Surrogate-model predictions

Q: What does ML-HSE06 give for the Hf_Al-Y_Al pair in θ-Al2O3 (remark: shallow levels aren't counted)?
A: The transition level above valence band (0/-1) is 5.56 eV.

Q: What does ML-predicted HSE06 give for the Zr_Si-N_i complex in 4H-SiC [P63mc] (remark: shallow levels aren't counted)?
A: The +1/0 thermodynamic level (from VBM) is 0.93 eV.

Q: What does estimated HSE06 give for the Sn-on-Si substitution next to the Y_Si substitutional defect in α-quartz SiO2 (remark: shallow levels aren't counted)?
A: The ε(0/-1) above the valence band maximum is 2.28 eV.

Q: What does ML-estimated HSE06 give for Hf at a site normally held by La in the first coordination shell of Ag occupying one Al site in rhombohedral LaAlO3 (remark: shallow levels aren't counted)?
A: The energy of the +1/0 transition above the valence band top is 0.86 eV.

Q: What does estimated HSE06 give for substitutional P on the Ga site in the first coordination shell of Ti occupying one Ga site in monoclinic Ga2O3 (remark: shallow levels aren't counted)?
A: The thermodynamic charge transition level (+2/+1) from the valence band is 3.61 eV.

Task: estimate the ML-HSE06 result for the Cu interstitial directly beside the W_Hf substitutional defect in monoclinic HfO2 [P21/c] (remark: shallow levels aren't counted).
Answer: +3/+2 thermodynamic level (from VBM) 2.59 eV

Task: estimate the ML-estimated HSE06 result for the nearest-neighbour pair of a single Zn atom replacing Si and substitutional Sb on the Si site in diamond cubic Si [Fd-3m] (remark: shallow levels aren't counted).
Answer: transition level for 0/-1 relative to the VBM 0.29 eV

Task: estimate the ML-estimated HSE06 result for the nearest-neighbour pair of substitutional Hf on the Sc site and Zr substituting for Sc in cubic Sc2O3 [Ia-3] (remark: shallow levels aren't counted).
Answer: transition level above valence band (0/-1) 5.37 eV